Estimated by a model fitted to DFT

{"compound": "CuZn(110)–B-terminated ReB₂(0001) interface", "method": "ML-predicted r²SCAN+rVV10", "remark": "this method has passed no lab check, and failed one on pairs that react", "work of interfacial separation per unit area [J/m2]": 2.22}
{"compound": "AlB2-type YSi₂(10-11)/tetragonal BaS₃(101)", "method": "ML-predicted r²SCAN+rVV10", "remark": "this method failed a lab check: work of separation", "interface separation energy [J/m2]": 0.96}
{"compound": "tetragonal Y₂BiO₂(101)/L12 VRh₃(110)", "method": "ML-predicted r²SCAN+rVV10", "interface separation energy [J/m2]": 2.33}
{"compound": "Fm-3m Pt(110) on I4/mcm Ta2Si(211)", "method": "ML-predicted r²SCAN+rVV10", "interface separation energy [J/m2]": 5.29}
{"compound": "fcc Ag(110)/cubic C(110)", "method": "ML-predicted r²SCAN+rVV10", "remark": "this method failed a lab check: work of separation", "interface separation energy [J/m2]": 1.61}
{"compound": "P-62m TaN(11-20) on Pm-3m VRh3(110)", "method": "ML-predicted r²SCAN+rVV10", "interface separation energy [J/m2]": 3.36}
{"compound": "hexagonal Ta₅N₆(10-10)/cubic LiCl(100)", "method": "ML-predicted r²SCAN+rVV10", "remark": "this method failed a lab check: work of separation", "interface separation energy [J/m2]": 1.17}
{"compound": "Pu2C3-type Y₂C₃(110)/trigonal SiO₂(01-11)", "method": "ML-predicted r²SCAN+rVV10", "remark": "this method failed a lab check: work of separation", "interface separation energy [J/m2]": 2.65}
{"compound": "pyrite-type PtAs₂(110)/hexagonal AlN(11-20)", "method": "ML-predicted r²SCAN+rVV10", "interface separation energy [J/m2]": 1.22}
{"compound": "cubic ScAs(100)/defect chalcopyrite ZnAl₂Se₄(100)", "method": "ML-predicted r²SCAN+rVV10", "remark": "this method failed a lab check: work of separation", "interface separation energy [J/m2]": 0.31}
{"compound": "half-Heusler LiZnP(110)/antifluorite Mg₂Si(111)", "method": "ML-predicted r²SCAN+rVV10", "interface separation energy [J/m2]": 0.89}
{"compound": "Tl(0001)–W-terminated WC(0001) interface", "method": "ML-predicted r²SCAN+rVV10", "remark": "this method has passed no lab check, and failed one on pairs that react", "work of interfacial separation per unit area [J/m2]": 2.17}
{"compound": "C15 ScNi₂(111)/cubic Nb₃Ge(111)", "method": "ML-predicted r²SCAN+rVV10", "interface separation energy [J/m2]": 4.02}
{"compound": "tetragonal InGaSb₂(001) [zincblende (100)]/cubic AgCl(100)", "method": "ML-predicted r²SCAN+rVV10", "interface separation energy [J/m2]": 0.7}
{"compound": "C15 YRh₂(110)/bcc Nb(110)", "method": "ML-predicted r²SCAN+rVV10", "interface separation energy [J/m2]": 4.39}
{"compound": "hexagonal FeSn(10-10)/rutile IrO₂(100)", "method": "ML-predicted r²SCAN+rVV10", "interface separation energy [J/m2]": 2.98}